SrLaO₂I (No. 87) / ML-DFT-r2SCAN / total (electronic + ionic) dielectric constant: 13
Sr₂ZnBiAs (No. 36) / ML-r2SCAN and r2SCAN+rVV10 / total (electronic + ionic) dielectric constant: 18
Mg3Ti4BeO12 (Fdd2) / ML-r2SCAN+U and HSE06 / total (electronic + ionic) dielectric constant: 28
Sr3(SeO3)2I2 (C2) / ML-DFT-r2SCAN / total (electronic + ionic) dielectric constant: 9
Bi₂Ga₂Cr₂O₉ (No. 55) / ML-DFT-r2SCAN / total (electronic + ionic) dielectric constant: 15
AgBi5S8 (C2/m) / ML-r2SCAN and r2SCAN+rVV10 / total (electronic + ionic) dielectric constant: 60
Zn₂TaN₃ (No. 36) / ML-DFT-HSE06 / total (electronic + ionic) dielectric constant: 12
Sr₃NiO₄ (No. 161) / ML-r2SCAN, with HSE06's ε∞ / total (electronic + ionic) dielectric constant: 14
CuAlF₅ (No. 71) / ML-DFT-r2SCAN / total (electronic + ionic) dielectric constant: 5.7
BaGe(BO₃)₂ (No. 148) / ML-r2SCAN0 / total (electronic + ionic) dielectric constant: 9
lanthanum sulfate (No. 167) / ML-DFT-r2SCAN / total (electronic + ionic) dielectric constant: 7
monoclinic cobalt metagermanate / ML-r2SCAN+U and HSE06 / total (electronic + ionic) dielectric constant: 9
BaCaTi₂O₆ (No. 107) / ML-DFT-r2SCAN / total (electronic + ionic) dielectric constant: 86
Ho₃PON₄ (No. 140) / ML-r2SCANh / total (electronic + ionic) dielectric constant: 29
RbGdPa₂Mo₂O₁₃ (No. 13) / ML-r2SCAN and HSE06 / total (electronic + ionic) dielectric constant: 15
Ca₃Te₂Pt₄S₈ (No. 146) / ML-DFT-r2SCAN / total (electronic + ionic) dielectric constant: 18